Surrogate-model predictions

cubic YB12 (111) covered by orthorhombic Mo2C (010)
functional: surrogate r2SCAN+rVV10
separation work: 5.4 J/m^2

Pnnm CrB4(100) on P63/mmc MoSe2(0001)
functional: surrogate r2SCAN+rVV10
remark: this method failed a lab check: work of separation
separation work: 1.58 J/m^2

cubic TiN (100) covered by cubic LaSb (100)
functional: surrogate r2SCAN+rVV10
separation work: 0.93 J/m^2

cubic CsBr (110) covered by hexagonal AlB2 (10-11)
functional: surrogate r2SCAN+rVV10
remark: this method failed a lab check: work of separation
separation work: 0.37 J/m^2

monoclinic As2Se3 (010) covered by tetragonal AgAlTe2 (110)
functional: surrogate r2SCAN+rVV10
separation work: 0.32 J/m^2

orthorhombic LaRh (010) covered by cubic Pb (100)
functional: surrogate r2SCAN+rVV10
separation work: 1.62 J/m^2

Fm-3m MgS(100) on Ama2 Sr2GeSe4(100)
functional: surrogate r2SCAN+rVV10
separation work: 0.37 J/m^2

cubic Ta (110) covered by orthorhombic V6Si5 (110)
functional: surrogate r2SCAN+rVV10
separation work: 4.54 J/m^2